These calculated values have been blurred a little, so none is exact

Task: estimate the approximate DFT (r2SCAN) result for diffusion of the La$_\text{Hf}$-Va$_\text{Hf}$ complex in polar orthorhombic hafnium oxide (#29) (-5 charge state) (remark: The r2SCAN search in 96 sites also met a path whose top is at only about 2.7 eV).
Answer: migration barrier (within the (0 1 0) plane) 3.66 eV